Q: What does ML-DFT-r2SCAN give for Ti3ZnLa2Ca2O12 in P1?
A: The static εr is 92.

Q: What does ML-PBE0 give for Sr3Ga4O9 (strontium gallium oxide) in P-1?
A: The static εr is 9.4.

Task: estimate the ML-r²SCAN+U and HSE06 result for VSi4As3N12O4 in P21.
Answer: static εr 6.7

Q: What does ML-r²SCAN and HSE06 give for BaIrSO6 in P312?
A: The static εr is 10.8.